Surrogate-model predictions

ML-estimated HSE06 gives a complex of O on the Si sublattice and one Cu atom in place of a host Si atom at nearest-neighbour separation in HfSiO4 [I41/amd] (remark: shallow levels aren't counted) a E_C − ε(+2/+1) of 6.46 eV.
estimated HSE06 predicts that the Li_i-N_i pair in m-HfO2 (remark: shallow levels aren't counted) has a charge transition level (+2/0) below the conduction band minimum of 3.45 eV.
ML-HSE06 gives N replacing a Ge atom paired with a vacancy on the Ge site in zinc-blende SiGe (an ordered alloy) (remark: shallow levels aren't counted) a E_C − ε(-1/-2) of 0.21 eV.
estimated HSE06 predicts that Cr at an interstitial site in the first coordination shell of a single Ca atom replacing Zn in wurtzite ZnO (remark: shallow levels aren't counted) has a CBM-referenced depth of ε(+2/+1) of 1.04 eV.
ML-HSE06 gives Ge at an Y site beside a C atom occupying an O site in bixbyite Y2O3 (remark: shallow levels aren't counted) a CBM-referenced depth of ε(+3/+1) of 2.65 eV.
ML-predicted HSE06 predicts that a Sc_Si substitution paired with a Ti atom occupying a Si site in β-Si3N4 (remark: shallow levels aren't counted) has a E_C − ε(0/-1) of 5.18 eV.
estimated HSE06 predicts that the As_La-Ca_La pair in A-type La2O3 (remark: shallow levels aren't counted) has a distance of the -3/-5 level below the conduction band of 0.72 eV.
ML-estimated HSE06 gives an extra, interstitial F atom beside a Cu atom at an interstitial site in α-quartz SiO2 (remark: shallow levels aren't counted) a transition level below conduction band (0/-2) of 1.04 eV.